Compound	Method	Remark	Estimated Tauc gap [eV]
amorphous 61.3In2O3·31.9WO3·6.7P2O5	ML-r2SCAN with HSE06's shift	a learned potential made the glass; this method failed a lab check	3.4
a-(Ta2O5)0.84(Al2O3)0.16	ML-r2SCAN with HSE06's shift	a learned potential made the glass; this method failed a lab check	4.7
a-Sc36Se16S48	ML-r2SCAN with HSE06's shift	a learned potential made the glass; this method failed a lab check	2.6
a-(ZrO2)0.87(SiO2)0.13	ML-r2SCAN with HSE06's shift	a learned potential made the glass; this method failed a lab check	5.2
amorphous 75SiO2·25Na2O	ML-r2SCAN with HSE06's shift	a learned potential made the glass; this method failed a lab check	5.6
a-Si0.44B0.44Al0.12O0.082N1.092	ML-r2SCAN with HSE06's shift	a learned potential made the glass; this method failed a lab check	4.3
a-Ti43Te38S19	ML-r2SCAN with HSE06's shift	a learned potential made the glass; this method failed a lab check	1.6
amorphous 47.1Nb2O5·26.5TiO2·26.5SiO2	ML-r2SCAN with HSE06's shift	a learned potential made the glass; this method failed a lab check	4.2
amorphous Sb29Se36Te35	ML-r2SCAN with HSE06's shift	a learned potential made the glass; this method failed a lab check	0.8
amorphous As43Si16Pb41	ML-r2SCAN with HSE06's shift	a learned potential made the glass; this method failed a lab check	0.8
amorphous Al72Zr28 oxynitride with 33% N	ML-r2SCAN with HSE06's shift	a learned potential made the glass; this method failed a lab check	4.0
amorphous 81.7GeO2·11.8Al2O3·6.5P2O5	ML-r2SCAN with HSE06's shift	a learned potential made the glass; this method failed a lab check	4.9
a-Si0.58Al0.42O1.302N0.325	ML-r2SCAN with HSE06's shift	a learned potential made the glass; this method failed a lab check	5.7
a-Hf0.63P0.27Ti0.1O1.801N0.223	ML-r2SCAN with HSE06's shift	a learned potential made the glass; this method failed a lab check	3.9
amorphous Te31Pb27Si26La16 oxide	ML-r2SCAN with HSE06's shift	a learned potential made the glass; this method failed a lab check	3.8
amorphous Nb75Te11Ta8Sn6 oxide	ML-r2SCAN with HSE06's shift	a learned potential made the glass; this method failed a lab check	4.0
amorphous 64HfO2·28SiO2·8PbO	ML-r2SCAN with HSE06's shift	a learned potential made the glass; this method failed a lab check	5.1
amorphous Sn59Ni30Sb11 oxide	ML-r2SCAN with HSE06's shift	a learned potential made the glass; this method failed a lab check	2.4
a-Ge2Si70Sb28	ML-r2SCAN with HSE06's shift	a learned potential made the glass; this method failed a lab check	0.8
a-Sb53Te15Se32	ML-r2SCAN with HSE06's shift	a learned potential made the glass; this method failed a lab check	0.6
amorphous 56.1SiO2·18.7Al2O3·12.9B2O3·12.2Na2O	ML-r2SCAN with HSE06's shift	a learned potential made the glass; this method failed a lab check	6.6
amorphous 44.4P2O5·37.6HfO2·12SrO·6Ta2O5	ML-r2SCAN with HSE06's shift	a learned potential made the glass; this method failed a lab check	5.8
a-Mg36As16Se18S30	ML-r2SCAN with HSE06's shift	a learned potential made the glass; this method failed a lab check	2.6
amorphous 53.3HfO2·25.6ZrO2·18.5TiO2·2.6Al2O3	ML-r2SCAN with HSE06's shift	a learned potential made the glass; this method failed a lab check	4.4
a-As33Te4Se63	ML-r2SCAN with HSE06's shift	a learned potential made the glass; this method failed a lab check	1.5
amorphous 80.2TiO2·19.8Nb2O5	ML-r2SCAN with HSE06's shift	a learned potential made the glass; this method failed a lab check	4.0
amorphous 52.7B2O3·47.3SiO2	ML-r2SCAN with HSE06's shift	a learned potential made the glass; this method failed a lab check	8.1
a-La0.35Lu0.27Si0.25In0.13O1.064N0.374	ML-r2SCAN with HSE06's shift	a learned potential made the glass; this method failed a lab check	3.6
amorphous As27Si21Sb14Se38	ML-r2SCAN with HSE06's shift	a learned potential made the glass; this method failed a lab check	1.2
amorphous Ga68Na16Ge16 oxide	ML-r2SCAN with HSE06's shift	a learned potential made the glass; this method failed a lab check	3.5
amorphous 73.4SiO2·13.9La2O3·6.3Al2O3·6.3Y2O3	ML-r2SCAN with HSE06's shift	a learned potential made the glass; this method failed a lab check	6.5
amorphous 62.1TeO2·29Ta2O5·9Al2O3	ML-r2SCAN with HSE06's shift	a learned potential made the glass; this method failed a lab check	4.0